Rough figures, taken from calculations and perturbed at random.

With the approximate hybrid DFT (HSE06) functional, the segregation energy (from the interior of Si) for C replacing Ge or Si at the interface between Si0.75Ge0.25 and the Si(001) substrate (1.69×10¹⁴ per cm²) (remark: the alloy is an ordered stand-in) works out to -0.03 eV.
For the electron barrier from the first layer into the second of GaAs0.1875P0.8125/AlP on GaP(001), approximate HSE06+SOC yields -0.44 eV.
System: a Li–Li defect pair (Li_Zn–Li_Zn) in cubic ZnSe; functional: approximate hybrid DFT (HSE06); binding energy (positive if they attract) (between neutral defects): 0.4 eV.
Entry for a Mo0.5W0.5S2/WTeS van der Waals heterostructure: approximate r2SCAN+rVV10 with HSE06 band edges electron barrier from the lower sheet into the upper = 0.62 eV.
For the electron barrier for Sc2Sb deposited on Ge(110) (remark: this method failed its lab check), the approximate r2SCAN with HSE06 band edges value is about 0.77 eV.
In approximate r2SCAN+rVV10 with HSE06 band edges, the valence offset (film less substrate) associated with a cubic In2O3(110)/ferroelectric orthorhombic HfO2(110) heterostructure is -0.28 eV.
Going by approximate DFT (r2SCAN), the vacancy formation energy for Ru migration by the vacancy mechanism in Rh (Fm-3m, fcc, on Rh's site, paired with a vacancy of Rh) should be about 1.7 eV.
The binding energy (positive if they attract) (Fermi level at the conduction band's bottom) obtained with approximate hybrid DFT (HSE06) for Be on Ga's site next to S on As's site in zinc-blende GaAs (F-43m) is about 0.38 eV.
For ZrTe2/monolayer arsenene, the approximate r2SCAN+rVV10 unrelaxed work of separation is about 0.00 J/m².
The metastable transition level above valence band (-1/-2) for B on Si's site next to P on Si's site in β-Si3N4 (P63/m), according to approximate hybrid DFT (HSE06), is 2.93 eV.
Turning to interstitial Sn (Sn_i) diffusion in orthorhombic Si2N2O (Cmc21, no. 36, q = 0), the approximate DFT (r2SCAN) migration barrier (along [0 0 1]) amounts to 1.2 eV.
The approximate DFT (r2SCAN) functional places the migration barrier (within the (0 0 1) plane) for interstitial Al (Al_i) diffusion in wurtzite GaN (P63mc, no. 186, q = +1) at about 1.37 eV.
For β-Al0.25In0.25Ga1.5O3/β-Al0.75In0.5Ga0.75O3 on β-Al0.25In0.25Ga1.5O3(−201) (remark: this method failed a lab check: barrier for holes), approximate dielectric-dependent hybrid+SOC gives the hole barrier from the first layer into the second as -0.2 eV.
Approximate hybrid DFT (HSE06) predicts the metastable transition level below conduction band (+3/+2) for a C–Fe defect pair (C_O–Fe_Ga) in monoclinic Ga2O3 to be about 1.62 eV.
The value we adopt for the approximate hybrid DFT (HSE06) transition level above valence band (0/-2) of a C–Y defect pair (C_O–Y_Hf) in monoclinic HfO2 (P21/c, no. 14) is 2.92 eV.
